Machine-learning estimates for known or invented materials (not simulated directly).

Ag4PbI6 (space group Fdd2); ML-r²SCAN+rVV10; F<sub>vib</sub> including zero-point energy at 298 K -96 meV/atom
Rb<sub>2</sub>Sm<sub>2</sub>IrO<sub>7</sub> (space group R-3c, #167); ML-r2SCAN; F<sub>vib</sub> including zero-point energy at 298 K 13 meV/atom
Co(C<sub>10</sub>H<sub>8</sub>As<sub>2</sub>)(C<sub>2</sub>O<sub>4</sub>) (space group C2, #5); ML-r²SCAN+rVV10; F<sub>vib</sub> including zero-point energy at 298 K 160 meV/atom
Rb<sub>4</sub>VZn<sub>2</sub>Cl<sub>13</sub> (space group Pnma, #62); ML-r²SCAN+rVV10; F<sub>vib</sub> including zero-point energy at 298 K -42 meV/atom
Sr3Ti4Ge3Sb3O24 (space group C2/c); ML-r²SCAN+U; F<sub>vib</sub> including zero-point energy at 298 K 43 meV/atom
Mg3Sn2O7 (space group Ima2); ML-r2SCAN; F<sub>vib</sub> including zero-point energy at 298 K 49 meV/atom
Li<sub>2</sub>NbCdNi<sub>6</sub>SbO<sub>13</sub> (space group Cm, #8); ML-r²SCAN+U; F<sub>vib</sub> including zero-point energy at 298 K 41 meV/atom
Cu<sub>2</sub>Te<sub>2</sub>O<sub>5</sub>Br<sub>2</sub> (space group P-4, #81); ML-r2SCAN; F<sub>vib</sub> including zero-point energy at 298 K 4 meV/atom
Zr<sub>2</sub>Al (space group P6<sub>3</sub>/mmc, #194); ML-r2SCAN; F<sub>vib</sub> including zero-point energy at 298 K -16 meV/atom
BaGaIO6 (space group P312); ML-r2SCAN; F<sub>vib</sub> including zero-point energy at 298 K 39 meV/atom
YP<sub>3</sub>O<sub>6</sub> (space group P2<sub>1</sub>/c, #14); ML-r2SCAN; F<sub>vib</sub> including zero-point energy at 298 K 56 meV/atom
P<sub>2</sub>SeO<sub>7</sub> (space group P-1, #2); ML-r²SCAN+rVV10; F<sub>vib</sub> including zero-point energy at 298 K 71 meV/atom
Zn2NiTa2O8 (space group C2/c); ML-r²SCAN+U; F<sub>vib</sub> including zero-point energy at 298 K 39 meV/atom
Ag2AlCr2S6 (space group C2/m); ML-r2SCAN; F<sub>vib</sub> including zero-point energy at 298 K -4 meV/atom
Mn<sub>2</sub>PtS<sub>4</sub> (space group P4<sub>1</sub>22, #91); ML-r2SCAN; F<sub>vib</sub> including zero-point energy at 298 K -1 meV/atom
Ti4B3N (space group Pm-3m); ML-r2SCAN; F<sub>vib</sub> including zero-point energy at 298 K 63 meV/atom
ZnAl<sub>2</sub>Sb<sub>2</sub>O<sub>7</sub> (space group R32, #155); ML-r2SCAN; F<sub>vib</sub> including zero-point energy at 298 K 42 meV/atom
Gd3CsHfS7 (space group P63); ML-r2SCAN; F<sub>vib</sub> including zero-point energy at 298 K -24 meV/atom
Mg2TiO3 (space group P-3m1); ML-r²SCAN+U; F<sub>vib</sub> including zero-point energy at 298 K 53 meV/atom
ferroelectric KDP (KH<sub>2</sub>PO<sub>4</sub>); ML-r2SCAN; F<sub>vib</sub> including zero-point energy at 298 K 112 meV/atom
La<sub>5</sub>InS<sub>8</sub> (space group I-4, #82); ML-r2SCAN; F<sub>vib</sub> including zero-point energy at 298 K -29 meV/atom
CaLa2HfO6 (space group Pmmn); ML-r2SCAN; F<sub>vib</sub> including zero-point energy at 298 K 19 meV/atom
ScGe<sub>6</sub> (space group Pm-3m, #221); ML-r2SCAN; F<sub>vib</sub> including zero-point energy at 298 K -38 meV/atom
Cr5TcAsP3O21 (space group Pc); ML-r²SCAN+U; F<sub>vib</sub> including zero-point energy at 298 K 71 meV/atom
SrLa2O4 (space group Cmcm); ML-r2SCAN; F<sub>vib</sub> including zero-point energy at 298 K 1 meV/atom
BaAlSb (space group P3m1, #156); ML-r²SCAN+rVV10; F<sub>vib</sub> including zero-point energy at 298 K -43 meV/atom
YBO<sub>3</sub> (space group C2/c, #15); ML-r2SCAN; F<sub>vib</sub> including zero-point energy at 298 K 78 meV/atom
Sr<sub>6</sub>Ge<sub>2</sub>N (space group P2<sub>1</sub>/c, #14); ML-r2SCAN; F<sub>vib</sub> including zero-point energy at 298 K -49 meV/atom
BaBr2F8 (space group I-4); ML-r2SCAN; F<sub>vib</sub> including zero-point energy at 298 K -12 meV/atom
Bi<sub>6</sub>OsO<sub>12</sub> (space group R-3, #148); ML-r2SCAN; F<sub>vib</sub> including zero-point energy at 298 K 5 meV/atom
LuInPS<sub>6</sub> (space group P-1, #2); ML-r²SCAN+rVV10; F<sub>vib</sub> including zero-point energy at 298 K -6 meV/atom
CaSiTeO6 (space group P312); ML-r2SCAN; F<sub>vib</sub> including zero-point energy at 298 K 65 meV/atom